| compound | symmetry | theory | reflectance (650 nm) [%] |
|---|---|---|---|
| Au₂PdSnIn₉Zn | P4mm | ML-r²SCAN | 76.5 |